ML-r2SCAN+rVV10 predicts that the (10-16) C2HgMo surface (space group P63/mmc, No. 194) has a work function of 4.8 eV.

ML-r2SCAN with HSE06's shift predicts that amorphous Hf87Ba13 oxynitride with 46% N (remark: a learned potential made the glass; this method failed a lab check) has an estimated Tauc gap of 3.3 eV.